Surrogate-model predictions.

| formula | symmetry | system | theory | result |
|---|---|---|---|---|
| Ni2GeMg | Fm-3m | (110)-oriented surface | an ML model of the study of adsorption in HSE06 (starting from r2SCAN's structures) | ΔE_N* (HSE06) 0.13 eV |
| Eu2Sc3Ga6Ni9 | P-3m1 | (01-11)-oriented surface | an ML model of the study of adsorption in HSE06+D4 (starting from r2SCAN's structures) | CO adsorption energy (HSE06+D4) -2.38 eV |
| TaSbO5 | P-1 | (001)-oriented surface | an ML model of the study of adsorption in HSE06+D4 (starting from r2SCAN's structures) | NH3 adsorption energy (HSE06+D4) -1.59 eV |
| Mn4AuGaC2 | P-6m2 | (10-11)-oriented surface | an ML model of the study of adsorption in HSE06+D4 (starting from r2SCAN's structures) | ΔE_H* (HSE06+D4) -0.50 eV |
| Ca4Bi3 | I-43d | (211)-oriented surface | an ML model of the study of adsorption in HSE06+D4 (starting from r2SCAN's structures) | ΔE_H* (HSE06+D4) -0.01 eV |
| Ir5Zn | Cmmm | (010)-oriented surface | an ML model of the study of adsorption in HSE06+D4 (starting from r2SCAN's structures) | ΔE_F* (HSE06+D4) -0.12 eV |
| Sr3Ni | Pnma | (010)-oriented surface | ML-BEEF-vdW, on RPBE's structures | adsorption energy ΔE_S calculated with the BEEF-vdW functional -3.12 eV |
| Y3Si5 | Fdd2 | (010)-oriented surface | ML-RPBE | RPBE ΔE_ads(*N) -0.93 eV |
| KSbO2 | C2/c | (010)-oriented surface | ML-RPBE | RPBE ΔE_ads(*H) 0.91 eV |
| Pb6CdTeO10 | C222_1 | (010)-oriented surface | ML-DFT-r2SCAN | r²SCAN ΔE_ads(H) -0.14 eV |
| ordered CuTe0.75Se0.25 | Pmm2 | (001)-oriented surface | ML-RPBE | RPBE ΔE_ads(*H) 0.09 eV |
| AlNi4 | I4/m | (120)-oriented surface | ML-BEEF-vdW, on RPBE's structures | adsorption energy ΔE_O calculated with the BEEF-vdW functional -0.40 eV |